amorphous Si79La10Mg11 oxynitride with 28% N was studied in an ML model of a learned potential, where its density equals 3.1 g/cm³. The Ca–Fe exchange defect in Ca3Fe20Ge6 (Fm-3m) (charge: 0) was studied in ML-DFT-r2SCAN, where its energy to exchange two nearby atoms equals 1.7 eV. Within ML-r2SCAN+rVV10, Cs3PbBr5 (P212121) is found to have an estimated band gap of 4.1 eV. Al5Tl2Bi3Se9O4 (Pbcm) was studied in ML-DD-RSH-CAM with spin-orbit coupling, where its estimated band gap equals 2.0 eV. Mg30AsMnO32 (P4/mmm) was studied in ML-r2SCAN+U, where its hole mass equals 8 m_e. Within ML-r2SCAN+rVV10, amorphous (SiO2)0.851(Ta2O5)0.092(La2O3)0.057 (remark: a learned potential made the glass) is found to have a density of 3.5 g/cm³. Os3Sr on an amorphous SiO2 substrate was studied in ML-DFT-r2SCAN (remark: a learned potential made the glass), where its unrelaxed work of separation equals 1.8 J/m². MnTa on an amorphous HfO2 substrate was studied in ML-DFT-r2SCAN (remark: a learned potential made the glass; this method failed a lab check), where its effective work function equals 3.8 eV. Within ML-r2SCAN+rVV10, amorphous Ti36Bi36S28 oxide (remark: a learned potential made the glass) is found to have a Young's modulus of 60 GPa. Within ML-DFT-r2SCAN, ordered Hg0.75Zn0.25S (101) (Cmcm) is found to have a surface energy of 0.3 J/m². Within ML-r2SCAN+rVV10, half-Heusler TmNiSb(110) on top of cubic SrTiO3(110) (remark: this method failed a lab check) is found to have a work of separation of 1.7 J/m². Within ML-r2SCAN+D3, amorphous As24Ga13S63 (remark: a learned potential made the glass) is found to have an estimated gap without tail states of 1.8 eV. Within ML-DFT-r2SCAN, GdB2 on top of InAlP2(001) is found to have an interface energy of -0.2 J/m². PbZr4N3 (10-11) (P63/mmc) was studied in an ML model of the study of adsorption in HSE06 (starting from r2SCAN+rVV10's structures), where its adsorption energy of O by HSE06 equals -2.4 eV. ZnAl2GeP4 (I-4) was studied in ML-DFT-r2SCAN, where its electron effective mass equals 0.4 electron masses. Within ML-DFT-r2SCAN, crystalline Mo3HfC4 on amorphous HfSiO4 (remark: a learned potential made the glass; this method failed a lab check) is found to have an effective work function of 4.5 eV. Within ML-DFT-r2SCAN, Nb on Zr's site in ZrO2 (P21/c) (remark: further charges may be stable) is found to have a transition level above valence band (0/-1) of 4.3 eV. Within ML-r2SCAN+rVV10, amorphous Ti34Te43Se23 (at.%) (remark: a learned potential made the glass) is found to have a density of 5.0 g/cm³. Within ML-r2SCAN+rVV10, the LaScO3(001)/Y(0001) interface (remark: this method failed a lab check) is found to have a work of separation of 1.9 J/m². Within ML-r2SCAN+rVV10, Y2TiN3 (I4/mmm) is found to have a shear modulus of 136 GPa. P_{S} in CsRbSr3Pb9S15 (C2/m) (optimal growth conditions for forming the defect) was studied in ML-r2SCAN with HSE06 band edges (remark: further charges may be stable), where its formation energy with Fermi level in mid gap equals 1.4 eV. Li on top of AlGaN2(000-1) was studied in ML-r2SCAN with HSE06 band edges (remark: this method failed a lab check), where its electron barrier equals 1.8 eV. Within ML-DFT-r2SCAN, MgTa2S6 (100) (P42/mnm) (from the bulk band edges) is found to have an ionization energy of 6.5 eV. Within ML-DD-RSH-CAM, Dy on Ag's site in RbAg3S2 (C2/m) (remark: further charges may be stable; 4f levels left out) is found to have a transition level above valence band (+1/0) of 1.5 eV.